# Estimates from a network trained on simulations for possibly hypothetical materials (not first-principles results)

TiFeCoSn (P4/mmm) by ML-r²SCAN → ωp 3.28 eV
Sn3Ni4Zn2 (C2/m) by ML-r²SCAN → ωp 5.02 eV
MnPd2Rh7W10 (P-4n2) by ML-r²SCAN → ωp 4.01 eV
Ca2VAu4Si3 (P-4m2) by ML-r²SCAN → ωp 2.67 eV
Pd5Au2 (C2/c) by ML-r²SCAN → ωp 4.16 eV
Ca2Zn15Ag2 (R-3m) by ML-r²SCAN → ωp 5.00 eV
Be2Fe2CuPt (P1) by ML-r²SCAN → ωp 4.19 eV
Sc3Zr2NbN6 (P-3m1) by ML-r²SCAN → ωp 4.48 eV
Sr3Mg10Ga2SnAu2 (Fmmm) by ML-r²SCAN → ωp 3.58 eV
LaZr (P-3m1) by ML-r²SCAN → ωp 3.90 eV
Co3Te4 (C2/m) by ML-r²SCAN → ωp 2.10 eV
AlCrGeS6 (P4_2nm) by ML-r²SCAN+U → ωp 0.89 eV
CuZn2Si (Pmmn) by ML-r²SCAN → ωp 6.80 eV
ScNi4Zn (F-43m) by ML-r²SCAN → ωp 3.82 eV
CoIrPt (Cmcm) by ML-r²SCAN → ωp 4.95 eV
Pa5Zr2O12 (C2/m) by ML-r²SCAN → ωp 1.07 eV